Surrogate-model predictions

Compound  Functional  Remark  Work of separation [J/m²]
orthorhombic V2C (110)/orthorhombic MgSiN2 (010) stack  ML-r2SCAN+rVV10  this method failed a lab check: work of separation  3.05
cubic Pt (100)/tetragonal BaWO4 (001) stack  ML-r2SCAN+rVV10  this method failed a lab check: work of separation  0.84